| Crystal | Space group | System | Functional | Remark | Result |
|---|---|---|---|---|---|
| Pt(111)/GeO₂(100) (rutile type) stack | - | - | ML-r²SCAN+rVV10 | this method failed a lab check | work of separation 0.54 J/m² |
| Co₃P (tricobalt phosphide) | Cmcm | interchange of one P atom and one Co atom, charge: 0 | ML-r²SCAN | - | energy to exchange two nearby atoms 2.83 eV |
| V₃TcIr₄ | Cmmm | - | ML-r²SCAN | - | formation energy -0.50 eV/atom |
| Mn₅Te₄ | I4/m | - | ML-HSE | - | estimated band gap 1.29 eV |
| CaGe₄O₉ | C2 | point defect Cr_Ge | ML-r²SCAN with HSE06 band edges | further charges may be stable | transition level above valence band (0/-1) 4.19 eV |
| AgIn(CO₃)₂ | R3̄ | - | an ML model of an optimally tuned hybrid with spin-orbit coupling | - | estimated band gap 5.54 eV |
| Sr₂MnNi₃Sb₄ | P4̄m2 | - | ML-HSE | - | estimated band gap 0.00 eV |
| monolayer WSi2N4 on Cu(110) | - | - | ML-r²SCAN+rVV10 | - | unrelaxed work of separation 0.50 J/m² |
| Bi₂CdO₄ | P2/c | point defect N_O | ML-r²SCAN with HSE06 band edges | further charges may be stable | transition level above valence band (0/-1) 1.19 eV |
| rhombohedral pyrochlore La₃Zn₂Sb₃O₁₄ | - | - | ML-r²SCAN | - | mean electron effective mass 0.38 m_e |
| Fm-3m Au(110) on Fddd Ag2SeO4(011), fit 2 | - | - | ML-r²SCAN+rVV10 | this method failed a lab check | work of separation 1.19 J/m² |
| YBi₃Se₂ | C2/m | - | ML-r²SCAN | - | estimated band gap 0.00 eV |
| KSb | P2₁2₁2₁ | (011)-oriented surface | ML-r²SCAN+rVV10 | - | ionization energy 2.62 eV |
| Pd₄Te | P4̄2₁c | - | ML-r²SCAN | - | phonon-limited resistivity at 300 K 38.7 μΩ cm |
| InGa₂CrS₆ | C2/c | - | ML-r²SCAN | - | estimated band gap 1.35 eV |
| Mn₂ZrO₄ | P4₁22 | - | ML-r²SCAN+U | - | formation energy -2.77 eV/atom |
| Ti₈Fe₈La₁₅ | F4̄3m | - | ML-r²SCAN | - | shear modulus 16.6 GPa |
| Rh(001) on W2B(101) (CuAl2 structure) | - | - | ML-r²SCAN+rVV10 | this method failed a lab check | work of separation 5.77 J/m² |
| Tm(0001) [P6₃/mmc] on an InS(101) [Pnnm] substrate | - | - | ML-r²SCAN+rVV10 | this method failed a lab check | work of separation 3.16 J/m² |
| Al(001)/TiO2-ended cubic perovskite-structured SrTiO₃(001) stack | - | - | ML-r²SCAN+rVV10 with HSE06 band edges | - | electron barrier 0.05 eV |
| Pt₈Sb | P3̄m1 | - | ML-r²SCAN, quasi-harmonic to first order | - | mean linear thermal expansion at 300 K by r2SCAN 10.9 10⁻⁶/K |
| RbCuSe | P6₃/mmc | (112̄4)-oriented surface | ML-r²SCAN+rVV10 | - | ionization energy 3.02 eV |
| largely disordered HfPt on amorphous Al2O3 | - | - | ML-r²SCAN | a learned potential made the glass | unrelaxed work of separation 3.83 J/m² |
| TiAl/BAs(001) interface | - | - | ML-r²SCAN | - | interface energy 0.74 J/m² |